{"compound": "triclinic P2S7", "space_group": "P-1", "method": "ML-r2SCAN meta-GGA", "high-frequency dielectric constant ε∞": 4.9}
{"compound": "monoclinic Be2PO3N", "space_group": "P21/m", "method": "ML-r2SCAN meta-GGA", "ion-clamped dielectric constant (r²SCAN)": 3.0}
{"compound": "monoclinic Pb2SiSe4", "space_group": "P21/c", "method": "ML-HSE06 hybrid DFT", "high-frequency dielectric constant ε∞": 8.0}
{"compound": "LiAl5O8", "space_group": "P4332", "method": "ML-r2SCAN meta-GGA", "high-frequency dielectric constant ε∞": 3.0}
{"compound": "trigonal PbNd3Sn3TaO14", "space_group": "P3121", "method": "ML-r2SCAN meta-GGA", "high-frequency dielectric constant ε∞": 4.6}
{"compound": "cubic SrPb3Se4", "space_group": "Pm-3m", "method": "ML-r2SCAN meta-GGA", "ion-clamped dielectric constant (r²SCAN)": 14}
{"compound": "Ge3As2O9", "space_group": "P63/m", "method": "ML-r2SCAN meta-GGA", "high-frequency dielectric constant ε∞": 3.1}
{"compound": "monoclinic RuO(NO3)2", "space_group": "P21/c", "method": "ML-r²SCAN and HSE06", "high-frequency dielectric constant ε∞": 3.6}